ML-HSE06 hybrid DFT predicts that Ho3PrS6 (#206) (remark: 4f levels left out) has a predicted band gap of 3.08 eV. ML-r2SCAN meta-GGA predicts that Sc4Rh5Zn (P4/mmm) has a bulk modulus of 158 GPa.